Estimates, from a fitted model

Columns: ML-estimated refractive index n; ML-estimated melting point [kelvins]; ML-estimated highest phonon frequency [cm-1]; ML-estimated volume per atom [Å³]
Mg7Zr3O12F2: 1.84, 2317, 730, 10.90
RbOHfN: 2.13, 1758, 770, 16.77
(NH4)2SnBr6 (Fm-3m): 1.83, 487, 2300, 17.37
Yb2TeO2: 2.53, 1882, 410, 18.32
NaLaPdO3: 2.28, 1700, 610, 14.28
Pb3AsSe4Cl (P63mc): 3.65, 864, 240, 27.5
LiY5FeP4H10O24: 1.68, 1114, 2500, 10.24
Pr2Al6P11Ga3: 3.26, 1604, 460, 20.7
Tl4CdSe3I18: 2.86, 506, 200, 39.9
Ba2Bi2Se5: 3.85, 1335, 170, 31.4
SN2Cl6F8: 1.61, 203, 1500, 18.81
Nb0.8Zr0.2Br2.87: 2.42, 839, 330, 27.8
Ga4H4: 2.68, 391, 2000, 14.30
LiSc(RuO3)2 (C2/c): 2.80, 1535, 710, 10.59
ZnGa0.8In1.2S4: 2.39, 1366, 380, 22.4
HGeO2: 1.75, 652, 2300, 11.44
AgErTe2 (I-42d): 3.30, 1329, 160, 29.0
ScK2ZnO2F3: 1.60, 1354, 680, 14.80
NaBaCl3(H2O)2: 1.60, 643, 2300, 16.10
barium zirconium selenide: 3.30, 1707, 260, 27.6
Na2ZnO2: 1.72, 1231, 570, 13.49
NaScSi1.94Ge0.06O6: 1.69, 1710, 1100, 11.46
Li2MoH4O6: 1.62, 646, 2400, 10.95
CaSi2Fe2O8: 1.85, 1515, 1000, 11.95
O2PYZr: 2.88, 2368, 570, 15.52
RbTiGaO4: 1.72, 1379, 890, 17.00
MgAs2O6 (P42/mnm): 1.88, 1458, 840, 9.56
Zn2Pb2H2Si2O11: 1.91, 1117, 1800, 11.55
KNiBr3: 1.85, 907, 250, 27.5
Ca2MgAs2(Na2O5)2: 1.65, 1444, 870, 12.90
K3FeC6O6: 1.64, 885, 1900, 16.31
Li9Al3Nb8O29: 2.11, 1479, 870, 10.43